Estimates, from a fitted model

Columns: ML-estimated hardness H [GPa]; ML-estimated volume per atom [Å³/atom]; ML-estimated Youngs modulus [GPa]; ML-estimated point of fusion [K]; ML-estimated formation enthalpy per atom [eV/atom]
Nb4HfC5: 22.7 11.28 480 3700 -0.8
HfB4: 26.8 8.83 449 3100 -0.62
MgAl2Pd: 5.5 16.43 128 1200 -0.55
Sb2Te2PbS2: 0.477 28.5 42.5 860 -0.28
Mg4B7: 15.0 10.03 257 2000 -0.21
Sn2Cr17C4: 10.4 11.36 264 1600 -0.08
CrAl2: 5.1 14.32 161 1500 -0.16
Fe4GeC4: 12.4 9.61 250 1500 0.14